GaP–GaAs heterointerface on a (001) Al₀.₁₈₇₅Ga₀.₈₁₂₅P substrate | ML-HSE06 with spin–orbit coupling (remark: this method failed a lab check) | conduction-band edge of GaAs above that of GaP: -0.07 eV